Machine-learning estimates, not calculations

| compound | functional | remark | W_sep [J/m²] |
|---|---|---|---|
| orthorhombic CaTi2O4(001) covered by cubic TiN(100) | surrogate r²SCAN+rVV10 | - | 1.81 |
| hexagonal K3Sb(0001) covered by rutile IrO2(101) | surrogate r²SCAN+rVV10 | this method failed a lab check: work of separation | 1.04 |
| tetragonal SrTiN2(001) covered by hexagonal Co(0001) | surrogate r²SCAN+rVV10 | this method failed a lab check: work of separation | 1.09 |
| Ca(111)/Li2CO3(001) | surrogate r²SCAN+rVV10 | this method failed a lab check: a work of adhesion's change between two substrates | 0.49 |
| tetragonal Ba2PbO4(001) covered by chalcopyrite-type CuPN2(101) | surrogate r²SCAN+rVV10 | - | 1.75 |
| rhombohedral UO2F2(0001) covered by CrB-type NiB(010) | surrogate r²SCAN+rVV10 | this method failed a lab check: work of separation | 0.48 |
| orthorhombic CoGe2(111) covered by L12 ScRh3(110) | surrogate r²SCAN+rVV10 | - | 3.86 |
| trigonal BaSb2O6(10-11) covered by cubic RuAl(110) | surrogate r²SCAN+rVV10 | this method failed a lab check: work of separation | 2.11 |
| orthorhombic TiGe2(111) covered by NaCl-type ErAs(100) | surrogate r²SCAN+rVV10 | - | 1.06 |
| Pca21 HfO2(100) on R-3m CdCN2(01-12) | surrogate r²SCAN+rVV10 | - | 1.04 |
| B2 TiTc(111) covered by tetragonal MoSi2(001) | surrogate r²SCAN+rVV10 | - | 5.31 |
| hcp Lu(0001) covered by cubic Laves phase ZrW2(110) | surrogate r²SCAN+rVV10 | - | 3.77 |
| P4/mmm MnPt(101) on P63/mmc Nb2AlC(0001) | surrogate r²SCAN+rVV10 | - | 4.4 |
| cubic Tl2PtCl6(111) covered by cubic Mo3Ga(100) | surrogate r²SCAN+rVV10 | this method failed a lab check: work of separation | 1.77 |
| F-43m BP(110) on F-43m CdSe(110) | surrogate r²SCAN+rVV10 | - | 0.7 |
| cubic K2SiF6(111) covered by hcp Os(10-11) | surrogate r²SCAN+rVV10 | this method failed a lab check: work of separation | 0.38 |